Estimated by a model fitted to DFT

- aluminum nitride (AlN), C substitutional on Al complexed with a Se substitutional on N: ML-predicted HSE06 binding energy for C_Al (q = -3) + Se_N (q = +1) ⇌ (C_Al-Se_N) (q = -2) (positive = bound) 3.81 eV
- zinc(II) oxide (ZnO), Mn substitutional on Zn complexed with a S substitutional on O: ML-HSE06 (remark: shallow levels aren't counted) charge-state transition level (+2/+1) referenced to the VBM 0.29 eV
- beta-silicon nitride, As substitutional on Si complexed with a vacancy on the N sublattice: surrogate HSE06 (remark: shallow levels aren't counted) charge-state transition level (-2/-3) referenced to the VBM 4.98 eV
- zinc-blende SiGe, Al substitutional on Ge complexed with a Sr substitutional on Ge, alloy with ordered site occupancy: surrogate HSE06 binding energy for neutral defects (positive = bound) 0.77 eV
- zircon-type hafnium orthosilicate, Al substitutional on Hf complexed with a P substitutional on Hf: ML-estimated HSE06 (remark: shallow levels aren't counted) charge-state transition level (+2/+1) referenced to the VBM 0.13 eV
- wurtzite BeO (P63mc), Ga on Be's site next to a vacancy of O: ML-estimated HSE06 binding energy for Ga_Be (q = +1) + V_O (q = 0) ⇌ (Ga_Be-V_O) (q = +1) (positive = bound) 2.3 eV
- monoclinic hafnia (P2_1/c), Nb substitutional on Hf complexed with Cu at an interstitial site: ML-estimated HSE06 (remark: shallow levels aren't counted) charge-state transition level (0/-2) referenced to the VBM 5.13 eV
- 4H-silicon carbide, Be substitutional on Si complexed with a vanadium substitutional on Si: estimated HSE06 binding energy for Be_Si (q = -1) + vanadium_Si (q = 0) ⇌ (Be_Si-vanadium_Si) (q = -1) (positive = bound) 1.14 eV